Estimates for ideal, clean interfaces

## Cmcm TiSi2(001) on Fd-3m Ge(111)
ML-predicted r²SCAN+rVV10 results
remark: this method failed a lab check: work of separation
work of separation W_sep: 1.84 J/m2